# Machine-learning estimates for known or invented materials (not calculations)

Crystal	Symmetry	Theory	A^U
Hf₅Zn₂N₃	R3̄m	ML-DFT (r2SCAN)	0.201